Estimates for ideal, clean interfaces

Crystal	Functional	Remark	Result
Ga (001) on CeO2 (111)	estimated r²SCAN+rVV10	this method failed a lab check: work of separation	ideal work of separation (W_sep) 1.1 J m⁻²
Fm-3m CaS(100) on Pnnm FeP2(010)	estimated r²SCAN+rVV10	-	ideal work of separation (W_sep) 0.47 J m⁻²
Sr (001)–B2O3 (01−11) (trigonal boria type) interface	estimated r²SCAN+rVV10	this method failed a lab check: a work of adhesion's change between two substrates	separation work 0.61 J m⁻²
Fm-3m LaSe(100) on Fm-3m Cu(100)	estimated r²SCAN+rVV10	-	ideal work of separation (W_sep) 1.67 J m⁻²
I4/mcm Ta5Ge3(110) on R-3c GaF3(01-12)	estimated r²SCAN+rVV10	this method failed a lab check: work of separation	ideal work of separation (W_sep) 1.72 J m⁻²
Pmmn CuTe(001) on Pnma SrCO3(101)	estimated r²SCAN+rVV10	this method failed a lab check: work of separation	ideal work of separation (W_sep) 0.22 J m⁻²
Ta2C (0001) on Ag (111)	estimated r²SCAN+rVV10	-	ideal work of separation (W_sep) 3.34 J m⁻²
SrSn2As2 (0001) on Ni3Sn4 (001)	estimated r²SCAN+rVV10	-	ideal work of separation (W_sep) 0.95 J m⁻²
LuIr2 (111) on Ca2Sn (100)	estimated r²SCAN+rVV10	this method failed a lab check: work of separation	ideal work of separation (W_sep) 2.57 J m⁻²
Cmcm YGe(010) on Cmce Ga(111)	estimated r²SCAN+rVV10	-	ideal work of separation (W_sep) 1.98 J m⁻²
La (111)–PbWO4 (001) (scheelite type) interface	estimated r²SCAN+rVV10	this method failed a lab check: a work of adhesion's change between two substrates	separation work 1.41 J m⁻²
Xe (100) on SnF3 (100)	estimated r²SCAN+rVV10	-	ideal work of separation (W_sep) 0.26 J m⁻²
Sn (101) on Zn (0001)	estimated r²SCAN+rVV10	-	ideal work of separation (W_sep) 0.95 J m⁻²
ErSb (100) on Tl (0001)	estimated r²SCAN+rVV10	-	ideal work of separation (W_sep) 0.82 J m⁻²
TiB (001) on MnBi (10-10)	estimated r²SCAN+rVV10	-	ideal work of separation (W_sep) 2.47 J m⁻²
F-43m InAs(110) on R-3m RbLuO2(10-14)	estimated r²SCAN+rVV10	-	ideal work of separation (W_sep) 0.49 J m⁻²